Neural-network predictions for possibly hypothetical materials.

[ML-LDA] HfTh4TiN2 in C2: G = 51 GPa
[ML-r²SCAN] SiV4S8 in I-4m2: m_e* = 1.4 m₀
[ML-HSE] K2Fe(SeO3)2 in I-42m: high-frequency dielectric constant ε_∞ = 2.9
[ML-r2SCAN+rVV10] hexagonal LaGa2(10-11)/orthorhombic PtGeSe(010) stack (remark: this method failed a lab check): work of separation W_sep = 1.7 J/m2
[ML-r2SCAN on a learned potential's paths] GeTe2O6 in C2/c, diffusion of interstitial tellurium, ion charge: 2, path: the easiest: barrier height for migration = 0.6 eV
[ML-r²SCAN] La2Ag5Zn5 in Pmmm: Drude plasma energy ħΩ_p = 4.7 eV
[ML-r²SCAN] SrSi deposited on AlGaN2(10-10): interface energy = 1.0 J/m2
[ML-r²SCAN] Cu3Si in Pm-3m: resistivity ρ at 300 K = 5 μΩ-cm